Task: estimate the ML-r²SCAN result for the (0001) surface plane of Rb2NaRhH6 (space group #164).
Answer: γ_surf 0.17 J/m^2